ScTa7Nb2Fe4Mo (F-43m, no. 216) by ML-r²SCAN => predicted band gap 0.00 eV
Ga2SbS4 (P4/nnc, no. 126), vacancy on the Sb sublattice, in the growth that favours it most by ML-r²SCAN+rVV10 with HSE06 band edges (remark: further charges may be stable) => ΔH_f (E_F = E_VBM + E_g/2) 1.16 eV
Hf3RbO (Cmcm, no. 63), (1 3 0) surface plane by ML-r²SCAN => electron work function 2.81 eV
Ag2KInF6 (P2_1/c, no. 14) by ML-r²SCAN (remark: without LO-TO splitting) => top zone-centre optical mode 482 cm⁻¹
Sm2O3–GaSb interface by ML-r²SCAN with hybrid band edges (remark: a learned potential made the glass; this method failed a lab check; 4f levels left out) => electron injection barrier 1.84 eV
Mg2Si2SbP3 (C2), at 300 K by ML-r²SCAN => lattice thermal conductivity without isotope scattering 13.9 W/mK
SrCaTiGeO6 (R3, no. 146) by ML-r²SCAN => CBM effective mass 2.25 mₑ
amorphous C66P34 at 2.167 g/cm³ by ML-r²SCAN+rVV10 (remark: a learned potential made the glass) => tensile modulus 160 GPa